Predictions of a model fitted to DFT for real and hypothetical materials (not calculations):

ML-r2SCAN+rVV10 run on SrCdZnSb2 (P3m1) finished: effective mass of holes = 0.271 m_e
ML-r2SCAN+rVV10 run on Rb2SeI2Br4 (I4/m) finished: effective mass of holes = 1.13 m_e
ML-DFT-r2SCAN run on Sr2La4Si5O18 (R3m) finished: effective mass of holes = 7.4 m_e
ML-r2SCAN+rVV10 run on LiLa2AgSe2S2 (R-3m) finished: effective mass of holes = 1.47 m_e